Formula  Space group  Case  Method  Remark  Result
Sb6O  P-1  (010) surface  ML-r2SCAN  -  work function Φ 4.30 eV
Bi4Ru3O12  I-43d  -  ML-r2SCAN  -  hole effective mass m_p* 6.1 m_0
Be (0001)/BaSnO3 (100) interface, lattice match 2  -  -  ML-r2SCAN+rVV10  this method failed a lab check  ideal work of separation 1.99 J m⁻²
SrAu2S2  Fddd  -  ML-r2SCAN  -  effective mass of electrons 0.39 m_0
PbZrO3 (100)/NdOCl (001) interface  -  -  ML-r2SCAN+rVV10  this method failed a lab check  ideal work of separation 0.35 J m⁻²
amorphous Ge0.53Se0.37Si0.1  -  -  an ML model of a learned potential  -  specific mass 4.44 g/cm³
P63/mmc PtSn(10-10) on R-3 CaSnO3(0001)  -  -  ML-r2SCAN+rVV10 with HSE06 band edges  this method failed a lab check  n-SBH 1.13 eV
amorphous Si0.96Ca0.04Ox  -  -  ML-r2SCAN with HSE06's shift  a learned potential made the glass; this method failed a lab check  estimated optical band gap E_g from the Tauc plot 7.61 eV